This document contains no calculations or measurements, only machine-learned estimates of what each named method would give. Some random noise has been added.

The table lists the ML-r2SCAN+rVV10 work of adhesion (energy per area to part the interface into relaxed surfaces, leaving the impurity where the energy is lower) for NbB(010) (CrB structure) covered first with 7.2e14 atoms/cm² of Cl and then with Mo(110) (remark: this method has passed no lab check, and failed one on pairs that react) as about 0.81 J/m2.
For the interfacial work of separation for the CoAl(110)/Hf-ended HfB2(0001) (aluminium diboride structure) boundary decorated with an amount of S equivalent to 0.12 ML (remark: not checked against measurements), the ML-r2SCAN value is 2.7 J/m2.
We report the ML-r2SCAN interfacial work of separation (both surfaces relaxed, impurity retained by the one that binds it more strongly) for a layer of Rh(111) on a substrate of baddeleyite-type ZrO2(-111) with a sheet density of 1.1e15 Cl atoms per cm² sandwiched between them (remark: not checked against measurements) as 0.2 J/m².
Q: What is the ML-r2SCAN+rVV10 impurity-modified work of separation for an interface holding S impurities at 1.2e15 cm⁻² between Na(110) and TiO2-ended cubic perovskite-type SrTiO3(001) (remark: this method failed a lab check: a work of adhesion's change between two substrates)? A: about 0.7 J/m2.
ML-r2SCAN work of separation after relaxation for Bi(0001) bonded to CoSi2(110) (fluorite structure) with H impurities at 1.2e15 cm⁻² in between (remark: not checked against measurements): 0.1 J/m2.
The relaxed work of separation that ML-r2SCAN assigns to Rh(001) on spinel-type MgGa2O4(001) with 5.8e14 atoms/cm² of H where the two meet (remark: not checked against measurements) is 0.6 J/m2.
ML-r2SCAN relaxed separation energy per unit area for an interface holding 1.3e15 O atoms per square centimetre between La(001) and GaN(11-20) (wurtzite structure) (remark: not checked against measurements): about 0.8 J/m2.
Note on Sn(100) on rock salt-type TaN(001) with Cl at 8.3 atoms per nm² between them (remark: not checked against measurements): film-substrate work of separation (including relaxation, with the impurity remaining on the surface where it is more stable) with ML-r2SCAN is 0.1 J/m².
For the relaxed work of separation (cost per unit area of detaching the film, with the impurity on the more favourable face) of an overlayer of Cr(110) on baddeleyite-type HfO2(-111) with O at a coverage of 0.79 ML at the buried interface (remark: this method failed a lab check: a work of adhesion's change between two substrates), ML-r2SCAN+rVV10 yields 1.28 J/m².
According to ML-r2SCAN+rVV10, the relaxed work of adhesion for Fe(110) on Sn-ended 211 MAX-type Zr2SnC(0001) with 5.1e14 N atoms per square centimetre trapped beneath the film (remark: this method has passed no lab check, and failed one on pairs that react) equals about 2.4 J/m².
For Pd(001) on ZrO2(110) (polar orthorhombic hafnia structure) with 2.7 Zr atoms per square nanometre trapped beneath the film (remark: not checked against measurements), we find the ML-r2SCAN film-substrate work of separation (including relaxation, with the impurity remaining on the surface where it is more stable) to be about 1.7 J/m².
For CoAl(110) on TiO2(101) (rutile structure) with N at a dose of 1.0e15 cm^-2 where the two meet (remark: not checked against measurements), we find the ML-r2SCAN relaxed film-substrate work of separation to be about 1.0 J/m².
The ML-r2SCAN value of the interfacial work of separation for rhombohedral MoB2-type MoB2(10-14) coated with Pd(111), with 1.4e14 C atoms per square centimetre at the boundary (remark: not checked against measurements) is 2.90 J/m².
